compound  functional  remark  formation energy [eV per atom]
amorphous Bi82B18 oxynitride with 47% N  ML-r2SCAN+rVV10  a learned potential made the glass  -0.9